Crystal & Symmetry & Method & Result \\
\hline
tetragonal PdNi4La2P3 & P-4m2 & ML-r2SCAN & lowest plasma frequency 1.8 eV \\
orthorhombic Ir2CaO5 & Pbam & ML-r2SCAN & mean interband ε2 from 800 to 2500 nm 14 \\